compound, method, remark, hole barrier from the first layer into the second layer [eV]
β-(Al0.625Ga0.375)2O3/β-(Al0.375Ga0.625)2O3 heterostructure on a (−201) β-In0.25Ga1.75O3 substrate, an ML model of a dielectric-dependent hybrid+SOC, this method failed a lab check, -0.16
Ba0.5Sr0.5Hf0.25Ti0.75O3/SrHfO3 on SrHfO3(001), an ML model of a dielectric-dependent hybrid+SOC, this method failed a lab check, 0.78
Sr0.5Pb0.5Ti0.25Ge0.75O3/AgTaO3 heterostructure on a (001) KTa0.5Sb0.5O3 substrate, an ML model of a dielectric-dependent hybrid+SOC, this method failed a lab check, 0.24
β-(Al0.75Ga0.25)2O3/β-Ga2O3 heterostructure on a (−201) β-Al0.5In0.25Ga1.25O3 substrate, an ML model of a dielectric-dependent hybrid+SOC, this method failed a lab check, -0.34
Sr0.5Pb0.5Zr0.5Hf0.5O3/LaScO3 heterostructure on a (001) Sr0.5Ca0.5SnO3 substrate, an ML model of a dielectric-dependent hybrid+SOC, this method failed a lab check, 0.80
NaNbO3/Ba0.5Ca0.5TiO3 on AgTaO3(001), an ML model of a dielectric-dependent hybrid+SOC, this method failed a lab check, -0.27
NaNb0.25Sb0.75O3/LaAl0.5Lu0.5O3 heterostructure on a (001) BiLuO3 substrate, an ML model of a dielectric-dependent hybrid+SOC, this method failed a lab check, -0.40
LaScO3/BaHf0.75Ti0.25O3 heterostructure on a (001) PbZr0.25Sn0.75O3 substrate, an ML model of a dielectric-dependent hybrid+SOC, this method failed a lab check, 0.14